InNa₂KCl₄ (P2/m, no. 10) by ML-DFT (r2SCAN) => ε_elec from r2SCAN 2.92
CdAlSnAs3 (C2221), (310) surface by ML-DFT (r2SCAN) => ionization energy 5.25 eV
ML ZrS₃ contacted by RuAl(110) by ML-r²SCAN+rVV10 with HSE06 band edges (remark: this method failed a lab check) => barrier height ΦBn 0.21 eV
V₂SrO₄ (P2₁/c, no. 14), migration of the strontium vacancy, ion charge: 2, path: the easiest by ML-HSE06 on a learned potential's paths => migration energy 1.24 eV
BeNi₅B₂ (I4/mcm, no. 140) by ML-DFT (r2SCAN) => modulus of rigidity 97 GPa
Cd₃SeS₂ (C222, no. 21) by ML-DFT (r2SCAN) (remark: without LO-TO splitting) => highest Γ-point phonon frequency 283 cm-1
W3Nb on amorphous HfO2 with 2 O/nm² between them by ML-DFT (r2SCAN) (remark: a learned potential made the glass; this method failed a lab check) => effective workfunction Φ_eff 3.97 eV
a-SiO₂/a-HfO₂ interface with Zr–Al oxide interlayer (cation ratio 75:25) by ML-DFT (r2SCAN) (remark: a learned potential made the glass; this method failed a lab check; the HfO2 is largely crystalline) => change in threshold voltage -0.028 V
Hf₅Cs₄Se₁₂ (P3̄m1, no. 164), (0001) face by ML-r²SCAN+rVV10 => ionization energy 2.70 eV
Cu₇Ca₂ (Cmcm, no. 63), single Cu ↔ Ca site swap, charge: 0 by ML-DFT (r2SCAN) => energy cost of swapping two nearby atoms 1.90 eV
CdS(101̄0)/Zr₃Ir interface by ML-DFT (r2SCAN) => interfacial energy γ -1.06 J m⁻²
Zn₂NpO₁₀V₂ (C2/m, no. 12) by ML-r²SCAN+U => heat of formation -2.36 eV/atom
C8H8Br2MnN4 (I4122) by ML-r²SCAN+rVV10 => modulus of rigidity 7.4 GPa
FeCsSe₂ (C2/c, no. 15) by ML-r²SCAN+rVV10 and HSE06 => εs 7.8
In₄Ba₅Ge₄Br₂ (R3̄m, no. 166) by ML-r²SCAN+rVV10 => compression modulus 36.5 GPa
ZnO(101̄0)/YRh interface by ML-r²SCAN with HSE06 band edges (remark: this method failed a lab check) => barrier height ΦBn -0.30 eV
AlBiBa₂S₅ (Cmc2₁, no. 36) by ML-r²SCAN and r²SCAN+rVV10 => high-frequency relative permittivity 5.85
ScSbO₄ (I4₁/amd, no. 141), migration of the scandium vacancy, ion charge: 3, path: the easiest by ML-r²SCAN on a learned potential's paths => migration energy 2.37 eV
Mg2C (Fm-3m), Li on Mg's site by ML-DD-RSH-CAM (remark: further charges may be stable) => (0/-1) charge transition level above the VBM 0.06 eV
HgCu₂SiTe₄ (I4̄2m, no. 121), Mg_Cu center by ML-hybrid DFT (HSE06) (remark: further charges may be stable) => (+1/0) charge transition level above the VBM 0.82 eV
P21/c Pd7Se2(001) on P63mc CdS(11-20) by ML-r²SCAN+rVV10 (remark: this method failed a lab check) => work of separation 1.28 J m⁻²
W₃Mg₂O₈ (P6₃mc, no. 186) by ML-hybrid DFT (HSE06) => heat of formation -2.24 eV/atom
ordered Mg₀.₇₅Zn₅.₂₅Al₅Pt (Immm, no. 71) by ML-DFT (r2SCAN) => predicted energy band gap 0.00 eV
BaLa2ZnO5 (I4/mcm), interstitial Li, in the growth that favours it most by ML-r²SCAN with HSE06 band edges (remark: further charges may be stable) => defect formation energy E^f for a mid-gap Fermi level 1.23 eV